# Properties predicted by machine learning (not calculations)

When a-Ta2O5-HfO2-Bi2O3 (molar ratio 32.1:50.7:17.2) is calculated with ML-r2SCAN (remark: a learned potential made the glass), the static k value is 21.1. We ran ML-r2SCAN on Ag2GaLa3Y15 in C2/m, no. 12 and found that its bare plasma frequency ωpl is 1.44 eV. We ran ML-r2SCAN on NdO2Rb in R-3m, no. 166 and found that its G is 42.7 GPa. When the interface of BaTiO3 with NaTaO3, coherently strained to (001)-oriented Sr0.5Ca0.5ZrO3 is calculated with an ML model of a dielectric-dependent hybrid + SOC (remark: this method failed a lab check), the conduction band discontinuity ΔEc (positive if higher in NaTaO3) is 0.51 eV. We ran ML-r2SCANh on Ba2LaO6Ta in Pc, no. 7 and found that its low-frequency dielectric constant is 33.5. We ran ML-r2SCAN on a-TiO2-HfO2-WO3 (molar ratio 65:28:7) (remark: a learned potential made the glass) and found that its static k value is 24.9. We ran ML-HSE06 + SOC on CdSe/Zn0.0625Cd0.8125Mg0.125Te on CdTe(001) (remark: this method failed a lab check) and found that its valence band discontinuity ΔEv (positive if higher in CdSe) is -0.36 eV. When the (102) Ge2PZn surface in Pmm2, no. 25 is calculated with ML-r2SCAN+rVV10, the surface energy γ is 0.97 J m-2. We ran ML-r2SCAN on NdNbO4 in C2/c and found that its ε∞ (r2SCAN) is 4.46. When Co4FeIn3Mn8 in I-4m2, no. 119 is calculated with ML-HSE06, the estimated E_gap is 0.00 eV. When the (01-12) surface of NaCrTe2 in P-3m1 is calculated with ML-r2SCAN+rVV10, the surface energy γ is 0.53 J m-2. We ran ML-r2SCAN+rVV10 on a-Nb2O5-Y2O3-WO3-Bi2O3 (molar ratio 32.8:27.9:36.1:3.3) (remark: a learned potential made the glass) and found that its tensile modulus is 68 GPa. When the (0001) Ba2Rb2S3 surface in R-3m, no. 166 is calculated with ML-r2SCAN+rVV10, the ionization energy is 2.14 eV. We ran ML-r2SCAN+rVV10 with HSE06 band edges on P63/mmc Hf(10-10) on P4mm PbTiO3(100) (remark: this method failed a lab check) and found that its Schottky barrier height for electrons is 0.19 eV. When a-Al0.77Ti0.23O1.24N0.25 is calculated with an ML model of a learned potential, the density ρ is 3.32 g/cc. When the (201) Ag6InSr2Zn surface in C2/m, no. 12 is calculated with ML-PBEsol, the surface energy γ is 0.77 J m-2. When NbNdO12P2S in Fd-3, no. 203 is calculated with ML-r2SCAN, the mh is 7.6 mₑ. When the (10-12) CSnTh2 surface in P6_3/mmc, no. 194 is calculated with an ML model of the study of adsorption in HSE06 (starting from r2SCAN's structures), the adsorption energy E_ads of H at the HSE06 level is -0.92 eV. We ran ML-r2SCAN+rVV10 on the (10-11) surface of CoSc2SeS3 in R-3m and found that its surface energy γ is 0.80 J m-2. We ran ML-r2SCAN+rVV10 with HSE06 band edges on a NiBr2(0001) (R-3m)/Cs2O(10-14) (R-3m) junction and found that its valence band discontinuity ΔEv (positive if higher in NiBr2) is -1.75 eV. We ran ML-r2SCAN on AlAu18Li5Pd9Zn12 in C2/m, no. 12 and found that its bare plasma frequency ωpl is 5.69 eV. We ran ML-r2SCAN+rVV10 on the (010) Cs2La2S6U surface in C2/m, no. 12 and found that its surface energy γ is 0.54 J m-2. When the neutral point defect v_O in InKO2 in R-3m, no. 166 (O-rich limit) is calculated with ML-r2SCAN, the ΔEf is 4.98 eV. We ran ML-r2SCAN+rVV10 on Tl(0001) on BeAl2O4(100) (olivine structure) (remark: this method failed a lab check) and found that its work of separation is 0.95 J m-2.